# Approximate values from a learned model for known or invented materials

Compound & Symmetry & Theory & ε(0) \\
\hline
Ba3SrO4 & R-3m & ML-DFT-HSE06 & 39.0 \\
TlSb$_3$Te$_5$ & P2$_1$/c, no. 14 & ML-r2SCAN+rVV10 & 88 \\
GeSeS & I2$_1$2$_1$2$_1$, no. 24 & ML-r2SCANh & 8.1 \\
Sc$_3$Si$_3$Sn$_3$B$_3$S$_{19}$ & Cmc2$_1$, no. 36 & ML-r2SCAN and r2SCAN+rVV10 & 13.0 \\
CsNaTiO$_3$ & C2/c, no. 15 & ML-DFT-HSE06 & 10.8 \\
Bi$_2$ZnPtO$_6$ & R3, no. 146 & ML-DFT-r2SCAN & 33.0 \\
CsNaMoO$_3$·3H$_2$O & P31c, no. 159 & ML-DFT-r2SCAN & 5.97 \\
Na11TiSb5 & Cm & ML-DFT-r2SCAN & 14.7 \\
LaBO$_3$ & P6$_3$/m, no. 176 & ML-PBE0 & 12.6 \\
KZr$_2$N$_3$ & R3m, no. 160 & ML-r2SCAN and r2SCAN+rVV10 & 33.6 \\
RbMn$_4$Tl$_3$Br$_{12}$ & Cc, no. 9 & ML-r2SCAN+U+rVV10 and HSE06 & 12.5 \\
La$_2$AlCoO$_6$ & P$\bar{1}$, no. 2 & ML-r2SCAN+U and HSE06 & 25.7 \\
Sr$_2$Sn$_{14}$TeSe$_7$O$_8$ & P312, no. 149 & ML-r2SCAN and r2SCAN+rVV10 & 28.0 \\
BeCl$_2$ & Ibam, no. 72 & ML-r2SCAN and r2SCAN+rVV10 & 3.62 \\
NiZn2O4 & Imma & ML-r2SCAN+U, with HSE06's ε∞ & 12.0 \\
Cs$_{16}$Te$_7$AsPb$_8$Se$_8$ & P$\bar{1}$, no. 2 & ML-r2SCAN and r2SCAN+rVV10 & 12.2 \\